A fitted model's guesses for known or invented materials (not calculations).

[ML-r2SCAN] Y₂Pb₂O₂SeS in No. 1: CBM effective mass = 0.37 m_0
[ML-r2SCAN+rVV10] Zn₂InPSe₂ in No. 156: CBM effective mass = 0.119 m_0
[ML-r2SCAN+rVV10] C₅H₄MnN₂S₅ in No. 4: CBM effective mass = 7.6 m_0
[ML-r2SCAN+rVV10] SnB₄Sb₂O₆F₈ in No. 1: CBM effective mass = 2.00 m_0
[ML-r2SCAN+rVV10] Pb₁₀H₁₄N₂O₈P₂Zn₂ in No. 14: CBM effective mass = 0.55 m_0
[ML-r2SCAN+rVV10] C₇H₅Cl₅OTi in No. 2: CBM effective mass = 15.0 m_0
[ML-r2SCAN] LiBa₄U₃O₁₂ in No. 229: CBM effective mass = 5.6 m_0
[ML-r2SCAN+rVV10] C₂₂H₁₈Br₄O₄ in No. 12: CBM effective mass = 5.0 m_0
[ML-r2SCAN] KSrGd3PdO7 in C2/m: CBM effective mass = 2.09 m_0
[ML-r2SCAN+rVV10] CsSe₄ in No. 14: CBM effective mass = 1.00 m_0
[ML-r2SCAN+rVV10] LiAgSn2Cl6 in R3: CBM effective mass = 1.43 m_0
[ML-r2SCAN+rVV10] P₇H₄C₇S₆O₆ in No. 2: CBM effective mass = 5.9 m_0
[ML-r2SCAN] Nd₃Sm₃MnRuO₁₄ in No. 115: CBM effective mass = 2.9 m_0
[ML-r2SCAN] CsZnScF₆ in No. 74: CBM effective mass = 1.79 m_0
[ML-r2SCAN+rVV10] strontium magnesium tungstate in No. 14: CBM effective mass = 1.50 m_0
[ML-r2SCAN+rVV10] MgZn₃Si₄P₈ in No. 81: CBM effective mass = 0.38 m_0
[ML-r2SCAN+U] K₅Ni₆O₁₂ in No. 1: CBM effective mass = 14.0 m_0
[ML-r2SCAN] Li₃Mn₂TaN₄ in No. 58: CBM effective mass = 1.22 m_0
[ML-r2SCAN+U] Cr₇H₁₆RuF₁₆ in No. 43: CBM effective mass = 19.6 m_0
[ML-r2SCAN, without spin-orbit coupling, over all directions] magnesium germanium nitride in No. 33: CBM effective mass = 0.268 m_0
[ML-r2SCAN] ThMgCuO₄ in No. 88: CBM effective mass = 2.71 m_0
[ML-r2SCAN] Cs₄MnRhF₉ in No. 167: CBM effective mass = 12.1 m_0
[ML-r2SCAN+rVV10] K₃SrCd₂Br₉ in No. 4: CBM effective mass = 0.43 m_0
[ML-r2SCAN+rVV10] Y₃AlPbSe₃O₅ in No. 63: CBM effective mass = 0.43 m_0